compound	space group	case	method	remark	result
Ga₇BiB₈IrF₃₆	I-42m	-	ML-DFT-r2SCAN	-	formation energy -2.57 eV per atom
ZnF₂(110)/Ca₄Bi₂O(001) heterostructure	-	-	ML-r²SCAN+rVV10 with HSE06 band edges	-	valence offset (film less substrate) -5.51 eV
AlNbO₄(001)/Cu₃Ge(100) stack	-	-	ML-r²SCAN+rVV10	this method failed a lab check	work of separation 0.73 J/m²
ordered Ge₀.₂₅Si₀.₇₅S₂	R3	-	ML-r²SCAN and r²SCAN+rVV10	-	static dielectric constant 7.2
a-SiO₂/a-HfO₂ interface with In–Ti oxide interlayer (cation ratio 50:50)	-	-	ML-DFT-r2SCAN	a learned potential made the glass; this method failed a lab check; the HfO2 is largely crystalline	threshold shift -0.092 V
InAs₁₋ₓPₓ (x = 0.375)/GaAs₁₋ₓSbₓ (x = 0.0625) heterojunction (substrate: Ge(110))	-	-	ML-HSE06 with spin–orbit coupling	this method failed a lab check	electron barrier from the first layer into the second 0.36 eV
BaCuScTeGe₂	Cmcm	-	ML-r²SCAN+rVV10	without LO-TO splitting	highest zone-center phonon frequency 242 cm⁻¹
La₄Rh₄O₁₁	Pm	300 K	ML-DFT-r2SCAN	-	isotopically pure lattice thermal conductivity 3.4 W/(m K)
Na₂Cd₇Ge₂Te₃S₉	Pc	-	ML-DD-r²SCANH with spin-orbit coupling	-	estimated band gap 2.38 eV
Al₆₈As₁₇Sb₁₅ glass (at.%)	-	-	ML-r²SCAN with HSE06's shift	a learned potential made the glass; this method failed a lab check	estimated Tauc gap 1.62 eV
WC(10-10)/Cu₂GeS₃(010) stack	-	-	ML-r²SCAN+rVV10	this method failed a lab check	work of separation 1.64 J/m²
CaBiBS₄	C2/m	-	ML-r²SCAN and r²SCAN+rVV10	-	static dielectric constant 25.9
CaMg₂Mn₃Po₂Te₄	P3	-	ML-r²SCAN+rVV10	-	estimated band gap 1.56 eV
Hg0.5625Cd0.4375Te/Cd0.4375Mg0.5625Te on CdTe(001)	-	-	ML-HSE06 with spin–orbit coupling	this method failed a lab check	hole barrier from the first layer into the second 0.63 eV
FrCaFeF₆	Imma	-	ML-r²SCAN+U	-	mean electron effective mass 31 electron masses
CsRbPbS3	P-1	-	ML-DFT-r2SCAN	without LO-TO splitting	highest zone-center phonon frequency 348 cm⁻¹